orthorhombic Cs3OCl [Pnma] was studied in ML-r2SCAN+rVV10, where its universal anisotropy index equals 0.6.
Within ML-r2SCAN, tetragonal Mn4CoAu [P42/mmc] is found to have a universal anisotropy index of 0.9.